{"formula": "NaPaGaN3", "sg": "R3m", "xc": "ML-r2SCAN shifted to the HSE06 gap", "n at 589 nm": 2.50}
{"formula": "InRu2Gd2", "sg": "Pm, no. 6", "xc": "ML-r2SCAN meta-GGA", "stiffness matrix element C33 [GPa]": 138}
{"formula": "Al2Ba3", "sg": "Cmmm, no. 65", "xc": "ML-r2SCAN meta-GGA", "D(E_F) [per eV per atom]": 0.77}
{"formula": "Ga3Ni8Bi", "sg": "R3m", "xc": "ML-r2SCAN meta-GGA", "total DOS at the Fermi energy [per eV per atom]": 0.70}